Predictions of a model fitted to DFT for materials that may not exist (not first-principles results).

ML-DFT-HSE06 gives Nb on Hf's site in Hf2N2S in P-3m1 (remark: further charges may be stable) a transition level ε(1+/0) measured from the VBM of 1.62 eV.
ML-DFT-HSE06 gives an arsenic vacancy defect (Vac_As) in BeCdSi2As4 in I-4 (remark: further charges may be stable) a transition level ε(1+/0) measured from the VBM of 0.42 eV.
ML-DFT-HSE06 gives a substitutional iodine impurity at the selenium site (I_Se) in kesterite Ag2ZnSiSe4 (remark: further charges may be stable) a transition level ε(1+/0) measured from the VBM of 1.87 eV.
ML-r2SCAN with HSE06 band edges predicts that a substitutional strontium impurity at the barium site (Sr_Ba) in BaCuScS3 in Cmcm (remark: further charges may be stable) has a transition level ε(1+/0) measured from the VBM of 0.01 eV.
ML-DFT-HSE06 gives a substitutional europium impurity at the strontium site (Eu_Sr) in brownmillerite Sr2ScGaO5 (remark: further charges may be stable) a transition level ε(1+/0) measured from the VBM of 2.49 eV.
ML-r2SCAN with HSE06 band edges gives a substitutional hafnium impurity at the tin site (Hf_Sn) in kesterite-type copper magnesium tin selenide (remark: further charges may be stable) a transition level ε(1+/0) measured from the VBM of 0.01 eV.
ML-DD-RSH-CAM gives a substitutional molybdenum impurity at the vanadium site (Mo_V) in Mg2VN3 in Cmc21 (remark: further charges may be stable) a transition level ε(1+/0) measured from the VBM of 2.52 eV.
ML-r2SCAN with HSE06 band edges gives a substitutional fluorine impurity at the oxygen site (F_O) in CaV3O5 in P21/m (remark: further charges may be stable) a transition level ε(1+/0) measured from the VBM of 1.10 eV.
ML-DFT-HSE06 predicts that a hydrogen interstitial defect (H_i) in K5PuO6 in C2/m (remark: further charges may be stable) has a transition level ε(1+/0) measured from the VBM of 2.01 eV.
ML-DFT-HSE06 gives a germanium vacancy defect (Vac_Ge) in orthorhombic inverse perovskite Ca3GeO in Pnma (remark: further charges may be stable) a transition level ε(1+/0) measured from the VBM of 0.61 eV.
ML-r2SCAN with HSE06 band edges predicts that a substitutional fluorine impurity at the oxygen site (F_O) in silver indium tungstate in P2/c (remark: further charges may be stable) has a transition level ε(1+/0) measured from the VBM of 2.71 eV.
ML-DFT-HSE06 predicts that O vacancy in La4HfTiNb2O6N6 in P1 (remark: further charges may be stable) has a transition level ε(1+/0) measured from the VBM of 2.26 eV.
ML-DFT-HSE06 predicts that a substitutional aluminum impurity at the zinc site (Al_Zn) in CdZnGe2P4 in I-4 (remark: further charges may be stable) has a transition level ε(1+/0) measured from the VBM of 1.84 eV.
ML-r2SCAN with HSE06 band edges gives Er on Zn's site in ZnS in Fm-3m (remark: further charges may be stable; 4f levels left out) a transition level ε(1+/0) measured from the VBM of 1.51 eV.
ML-DD-RSH-CAM predicts that a vanadium-on-yttrium antisite defect in yttrium orthovanadate in I41/a (remark: further charges may be stable) has a transition level ε(1+/0) measured from the VBM of 2.03 eV.
ML-DFT-HSE06 predicts that Se on Al's site in Ag2Al2Se3S in C2 (remark: further charges may be stable) has a transition level ε(1+/0) measured from the VBM of 0.75 eV.